| Compound | Symmetry | System | Functional | Remark | Result |
|---|---|---|---|---|---|
| melt-quenched amorphous Co0.93Ta0.07 | - | - | ML-r2SCAN meta-GGA | a learned potential made the glass | gravimetric density 9.85 g cm⁻³ |
| In0.0625Ga0.9375N/Al0.0625Ga0.9375N heterostructure (substrate: Al0.5Ga0.5N(10−10)) | - | - | ML-HSE06 with spin–orbit coupling | this method failed a lab check | valence band discontinuity ΔE_v (positive if higher in the first layer) 0.15 eV |
| Al2As4GeZn | No. 121 | neutral vacancy on the aluminum sublattice, Al-rich growth conditions | ML-r2SCAN meta-GGA | - | formation enthalpy 4.03 eV |
| Hf2Ga on H-terminated diamond(111) | - | - | ML-r2SCAN meta-GGA | - | interfacial energy σ 0.72 J m⁻² |